These notes report only estimates from a machine-learned model of what the named methods would give, not calculations or measurements. Some random noise has been added.

Based on estimated r2SCAN, the interface segregation energy for the Ga/Si(111) interface with one hafnium atom in an interstitial position (remark: an idealized interface) is estimated at about -3.4 eV.
For the iron interstitial at an interface site in the Hf3Si2/Si(111) stack (remark: an idealized interface), we find the estimated r2SCAN segregation energy per atom (most stable interface position minus a position inside the semiconductor) to be -2.19 eV.
Estimated r2SCAN segregation energy (energy change on moving the dopant from inside the semiconductor to its most stable interface site) for the S_i defect where Zr5Ge3 meets Si(100) (remark: an idealized interface): -3.8 eV.
Here the interfacial segregation energy for In on Si(110) with aluminum on the Si sublattice at the interface (remark: an idealized interface) is given by estimated r2SCAN as about -0.6 eV.
In the estimated r2SCAN description of a single niobium interstitial at the LaH2/Si(111) interface (remark: an idealized interface), the segregation energy is -0.22 eV.
For the solute segregation energy (energy with the dopant at its preferred interface site less that with it in the semiconductor) of the Mo_i defect located at the SiGe(110)/Fe3Si boundary (remark: an idealized interface), estimated r2SCAN yields -2.56 eV.
With estimated r2SCAN, the bulk-to-interface segregation energy for the WGe2 (MoSi2 type)/Si(100) interface with interstitial manganese (remark: an idealized interface) is -1.3 eV.
Note that the estimated r2SCAN segregation energy (minimum dopant energy over interface sites minus its energy within the semiconductor) for the ScPt/Si(111) heterointerface hosting an interstitial scandium atom (remark: an idealized interface) is about -2.26 eV.
Within estimated r2SCAN, the dopant segregation energy (best interface site relative to the semiconductor interior, negative if the interface is preferred) for one aluminum atom in place of a host Si atom at the boundary between Si(100) and a film of a-Zr0.7La0.3O1.85 (remark: an idealized interface; a learned potential made the glass) comes to -1.0 eV.
The estimated r2SCAN interfacial segregation energy (energy at the preferred interface site, taking the semiconductor interior as zero) for indium at a site normally held by Ge located at the Ge(111)/Gd3Si5 boundary (remark: an idealized interface) is -0.7 eV.
With the estimated r2SCAN functional, the minimum segregation energy (interface minus semiconductor interior, at the most favourable site) for an extra sodium atom between lattice sites at the Si(100) face beneath a layer of RhBi (remark: an idealized interface) works out to -2.6 eV.
Result for an interface between ErAs and Ge(110) containing a single sulfur atom replacing Ge (remark: an idealized interface), estimated r2SCAN level, interfacial segregation energy: -4.28 eV.
Result for lithium at an interstitial site at the boundary between Ge(100) and a film of Tl (hcp) (remark: an idealized interface), estimated r2SCAN level, segregation energy (minimum dopant energy over interface sites minus its energy within the semiconductor): about -0.3 eV.
Based on estimated r2SCAN, the dopant segregation energy (positive if the dopant prefers the semiconductor interior to every interface site) for one boron atom in place of a host Si atom at the plane of contact between Pt3Sn (relaxed from COD 1523555) and Si(100) (remark: an idealized interface) is estimated at about -0.8 eV.
The estimated r2SCAN number for the solute segregation energy (energy with the dopant at its preferred interface site less that with it in the semiconductor) of the silver interstitial where Li meets Si(111) (remark: an idealized interface) is -3.2 eV.
As for the Li (bcc)/Si(100) interface with interstitial iron (remark: an idealized interface), the best-site segregation energy with estimated r2SCAN comes out at -1.25 eV.
The estimated r2SCAN value of the dopant segregation energy for NiSi on Ge(110) with tellurium at a site normally held by Ge at the interface (remark: an idealized interface) is about -2.4 eV.
